Approximate values: calculated results with some random noise added.

The approximate r2SCAN segregation energy (from the interior of In0.5Al0.5As) for Sn in place of Al or In at the interface of In0.5Al0.5As on InP(001) (0.72×10¹⁴ per cm²) is about 0.04 eV.
Approximate r2SCAN | Zn in place of Ge or Si at the interface of Si0.75Ge0.25 on Si(001) (0.84×10¹⁴ per cm²) (remark: the alloy is an ordered stand-in) | segregation energy (from the interior of Si) | about -0.23 eV
The value we adopt for the approximate HSE06 segregation energy (from the interior of GaN) of the As-on-N substitutional defect at the interface of AlN on (0001)-oriented GaN (sheet concentration of 2.85×10¹⁴ atoms/cm²) is about 0.0 eV.
The short answer is that the approximate r2SCAN segregation energy (from the interior of Al0.5Ga0.5As) for Sn incorporated on Al or Ga sites at the Al$_{0.5}$Ga$_{0.5}$As/GaAs(001) heterojunction interface (sheet concentration of 0.78×10¹⁴ atoms/cm²) is about 0.07 eV.
